# Values estimated by a neural network (not simulated directly)

With ML-r2SCAN with HSE06's shift, we obtain for a-Ba0.43Hf0.29Al0.28O1.094N0.224 (remark: a learned potential made the glass; this method failed a lab check) an estimated Tauc bandgap E_g of 3.93 eV.

Calculations on monoclinic BiSn2Ta2La12S12 in Pm with an ML model of the bands' velocities (r2SCAN, with PBEsol's spin-orbit correction) yield a ħω_p (r²SCAN) of 1.66 eV.

Calculations on cubic Ti3Cd2Se8 in P213 with ML-r2SCAN+rVV10 yield a bulk modulus B_0 of 52 GPa.

Calculations on WO2(SeO3) in Cc with ML-HSE yield a high-frequency relative permittivity of 4.20.

With ML-r²SCAN, we obtain for orthorhombic FeVSc2Zr6 in Pnma a shear modulus of elasticity of 36.1 GPa.

With ML-r2SCAN with hybrid band edges, we obtain for amorphous La0.6Sc0.4O1.5 deposited on InP (remark: a learned potential made the glass; this method failed a lab check) an E_c(La0.6Sc0.4O1.5) - E_c(InP) of 2.58 eV.

With ML-r²SCAN, we obtain for rhombohedral Mg2SrK2H8 in R-3m a CBM effective mass of 0.62 m_0.

Calculations on F on the O site in triclinic Ag2C2O5 in P1 with ML-r2SCAN with HSE06 band edges (remark: further charges may be stable) yield a (0/-1) thermodynamic transition level above the valence band edge of 2.01 eV.